Crystal	Symmetry	Theory	Unscreened plasma frequency [eV]
TiPt5Hg2	I4/mmm	ML-r2SCAN	3.43
orthorhombic In₂Au₃Sb	Cmcm	ML-r2SCAN	5.89
orthorhombic HfMn₂Ag₂Sb₄Pd₂	P222₁	ML-r2SCAN	2.74
orthorhombic Pt₁₆Ga₃₅Zn₁₄Ca₅N₂	Amm2	ML-r2SCAN	3.25